# Values estimated by a neural network for known or invented materials

ZnS₀.₀₆₂₅Se₀.₈₇₅Te₀.₀₆₂₅/Al₀.₈₇₅Ga₀.₁₂₅As₀.₉₃₇₅P₀.₀₆₂₅ grown on In₀.₂₅Ga₀.₇₅P(001) was studied in ML-HSE06 with spin–orbit coupling (remark: this method failed a lab check), where its ΔEv (first layer relative to the second layer) equals -0.34 eV.
hexagonal Ca₂AlScO₆ (space group P6₃/mmc) was studied in ML-HSE06, where its predicted bandgap equals 3.70 eV.